Surrogate-model predictions

When P6₃/m Nb₃Se₄(112̄0) on top of Cmcm TlI(001) is calculated with ML-predicted r2SCAN+rVV10 (remark: this method failed a lab check: work of separation), the work of separation is 0.5 J/m^2.